Note: every value here is a machine-learned estimate of the named method's result; none was calculated or measured. Some random noise has been added.

The short answer is that the ML-r²SCAN interfacial dopant segregation energy for an extra Zr atom between lattice sites at the buried interface of Mg-covered Si(001) (remark: an idealized interface) is about -1.97 eV.
Result for S_N-O_i in wurtzite GaN (P63mc, No. 186), ML-HSE06 level, E_bind (neutral defects, positive if bound): about 2.2 eV.
The ML-HSE06 number for the binding energy E_b for neutral pair from neutral constituents (positive = bound) of a complex of Pd at the Zn position and the Ta interstitial in wurtzite ZnO is about 4.0 eV.
For an interface holding 6.3 atoms of H per square nanometre between Ag(111) and Mo-terminated A15-type Mo3Si(001) (remark: not checked against measurements), the work of separation at the ML-r²SCAN level of theory is 1.5 J m-2.
In the case of a single Au interstitial at the interface between amorphous Ho2Si2O7 and Si(001) (remark: an idealized interface; a learned potential made the glass), the segregation energy (negative when the best interface site is more stable than a site inside the semiconductor) from ML-r²SCAN is about -1.4 eV.
Within the ML-r2SCAN+rVV10 approximation, the interfacial work of separation (both surfaces relaxed, impurity retained by the one that binds it more strongly) for Ga(010) on FeSi-type CoSi(001) with O at a dose of 1.0e15 cm^-2 where the two meet (remark: this method has passed no lab check, and failed one on pairs that react) takes the value about 1.7 J m-2.
Applied to a nearest-neighbor Coᵢ–Co_Ge pair in zinc blende SiGe (modeled as an ordered alloy), ML-HSE06 gives the binding energy (positive if they attract) (between neutral defects) as 1.57 eV.
We report the ML-HSE06 binding energy of the complex (positive if bound) for neutral defects for antimony on the oxygen site neighboring interstitial lithium (Sb<sub>O</sub>–Li<sub>i</sub>) in monoclinic ZrO<sub>2</sub> (P2<sub>1</sub>/c) as 2.0 eV.
